Estimated by a model fitted to DFT

Im-3m W(100) on P63/mmc Ti3SiC2(0001) by ML-r²SCAN+rVV10 => work of separation per unit area 5.75 J m-2
TiRe (111)/cubic BN (111)B interface by ML-r²SCAN+rVV10 (remark: this method failed a lab check: work of separation) => work of separation per unit area 4.39 J m-2
ZrC (100)/Ca$_5$P$_3$O$_{12}$F (11$\bar{2}$0) interface by ML-r²SCAN+rVV10 (remark: this method failed a lab check: work of separation) => work of separation per unit area 1.02 J m-2
P213 RhSi(110) on Fddd Sc2S3(001) by ML-r²SCAN+rVV10 (remark: this method failed a lab check: work of separation) => work of separation per unit area 0.93 J m-2
R3m NiS(02-21) on P-6m2 NbN(10-10) by ML-r²SCAN+rVV10 => work of separation per unit area 0.87 J m-2
Pmmn Cu3Al(100) on Fm-3m Th(111) by ML-r²SCAN+rVV10 => work of separation per unit area 2.81 J m-2
RuAl (100)/Nd$_2$O$_2$Se (0001) interface by ML-r²SCAN+rVV10 (remark: this method failed a lab check: work of separation) => work of separation per unit area 2.26 J m-2
NdCd (110)/Ba$_2$Nb$_5$O$_9$ (001) interface by ML-r²SCAN+rVV10 => work of separation per unit area 1.64 J m-2